Estimated by a model fitted to DFT

{"formula": "zinc-blende ZnSe", "sg": "F-43m", "case": "S on Se's site next to interstitial Fe", "xc": "surrogate HSE06 hybrid DFT", "association energy (> 0 is attractive) for S_Se (q = 0) + Fe_i (q = +2) -> (S_Se-Fe_i) (q = +2) [eV]": 0.14}